compound & space group & case & theory & activation barrier for hopping [eV] \\
\hline
In$_{2}$Ba$_{3}$O$_{5}$Se & P4/mmm & interstitial Ba diffusion, ion charge: 2, path: the easiest & ML-HSE06 on a learned potential's paths & 0.4 \\
MgLiAs & I$\bar{4}$m2 & interstitial Mg diffusion, ion charge: 3, path: the easiest & ML-r²SCAN on a learned potential's paths & 0.6 \\